Task: estimate the ML-r2SCAN+rVV10 result for MnZn₂Ga₂P₄ (Pbcm, #57).
Answer: shear modulus 45.4 GPa

Task: estimate the ML-r²SCAN result for LaYZrCoPt12 (Cm).
Answer: shear modulus 69 GPa

Task: estimate the ML-r2SCAN+rVV10 result for amorphous Al48B34Sc13Pd5 oxide (remark: a learned potential made the glass).
Answer: density 3.03 g/cm³

Task: estimate the ML-r2SCAN+rVV10 with HSE06 band edges result for Fm-3m Cs2PbCl6(111) on I41/a SrZnF4(001).
Answer: valence offset (film less substrate) 1.63 eV

Q: What does ML-HSE give for Zn₁₈BiSb₁₁O₄₈ (Cm, #8)?
A: The predicted band gap is 2.30 eV.

Task: estimate the ML-r2SCAN+rVV10 with HSE06 band edges result for cubic SrTe(100) covered by body-centered cubic Nb(100) (remark: this method failed a lab check).
Answer: electron barrier 0.19 eV

Task: estimate the ML-r2SCAN+rVV10 result for ZrSnSiO₆ (Imma, #74).
Answer: mean electron mass 0.64 electron masses

Task: estimate the ML-r²SCAN result for Zr₂NbC₃(10-11) (P-3m1, #164).
Answer: work function 3.08 eV